- ZrV<sub>4</sub>SbAs (space group Fd-3m): ML-r2SCAN meta-GGA transverse sound speed 3.04 km/s
- NiSiSb (space group Immm): ML-r2SCAN meta-GGA transverse sound speed 3.07 km/s
- H<sub>22</sub>RuC<sub>28</sub>SN<sub>6</sub>O<sub>4</sub> (space group P1): ML-r²SCAN+rVV10 transverse sound speed 1.75 km/s
- SrNi4Au8 (space group I4/mmm): ML-r2SCAN meta-GGA transverse sound speed 1.59 km/s
- Ba<sub>2</sub>LaCe<sub>8</sub>Cu<sub>4</sub> (space group C2/m): ML-r2SCAN meta-GGA transverse sound speed 1.52 km/s
- Sr<sub>2</sub>Zn<sub>4</sub>Ge<sub>3</sub>Y (space group P-4m2): ML-r2SCAN meta-GGA transverse sound speed 2.54 km/s
- Ba<sub>3</sub>Y<sub>4</sub> (space group I4/mmm): ML-r2SCAN meta-GGA transverse sound speed 1.69 km/s
- Fe7AuB7 (space group Cmcm): ML-r2SCAN meta-GGA transverse sound speed 3.87 km/s